Estimated by a model fitted to DFT

With ML-r2SCAN+rVV10, we obtain for Ba4Sb2O(001)/MgSe(100) an ideal work of separation (W_sep) of 0.5 J m-2. With ML-r2SCAN+rVV10, we obtain for Ti5Al2C3(0001)/Al(111) an ideal work of separation (W_sep) of 3.5 J m-2. With ML-r2SCAN+rVV10, we obtain for Fm-3m Rh2P(110) on P63/mmc LiO(11-20) (remark: this method failed a lab check: work of separation) an ideal work of separation (W_sep) of 2 J m-2. With ML-r2SCAN+rVV10, we obtain for YbSi2(10-11)/Ti2InN(0001) an ideal work of separation (W_sep) of 3.5 J m-2. With ML-r2SCAN+rVV10, we obtain for Al(110)/Ge(111) (remark: this method failed a lab check: work of separation) an ideal work of separation (W_sep) of 1.7 J m-2. With ML-r2SCAN+rVV10, we obtain for PtSe2(0001)/Cu2SiS3(010) (remark: this method failed a lab check: work of separation) an ideal work of separation (W_sep) of 0.3 J m-2. Calculations on Fd-3m Si(111) on P-3m1 MgI2(0001) with ML-r2SCAN+rVV10 yield an ideal work of separation (W_sep) of 0.3 J m-2. Calculations on Pd2Ge(10-10)/SiC2N4(100) with ML-r2SCAN+rVV10 (remark: this method failed a lab check: work of separation) yield an ideal work of separation (W_sep) of 1.4 J m-2. With ML-r2SCAN+rVV10, we obtain for I4/mmm K2HgO2(110) on R-3m CsICl2(10-11) an ideal work of separation (W_sep) of 0.3 J m-2. Calculations on HfSi2(010)/Sr2NBr(0001) with ML-r2SCAN+rVV10 (remark: this method failed a lab check: work of separation) yield an ideal work of separation (W_sep) of 0.6 J m-2. Calculations on TaB2(0001)/CuAu(101) with ML-r2SCAN+rVV10 yield an ideal work of separation (W_sep) of 4.1 J m-2. With ML-r2SCAN+rVV10, we obtain for V(110)/CaPtF6(01-12) (remark: this method failed a lab check: work of separation) an ideal work of separation (W_sep) of 5 J m-2. With ML-r2SCAN+rVV10, we obtain for ScB2(10-11)/ZrMo2(111) an ideal work of separation (W_sep) of 4.5 J m-2. With ML-r2SCAN+rVV10, we obtain for Ta5B6(010)/MgF2(110) (remark: this method failed a lab check: work of separation) an ideal work of separation (W_sep) of 0.9 J m-2. With ML-r2SCAN+rVV10, we obtain for PtCoO2(01-12)/LaMg2(110) an ideal work of separation (W_sep) of 3.1 J m-2. With ML-r2SCAN+rVV10, we obtain for Fe2B(101)/tetragonal BaTiO3(110) (remark: this method failed a lab check: work of separation) an ideal work of separation (W_sep) of 1.2 J m-2.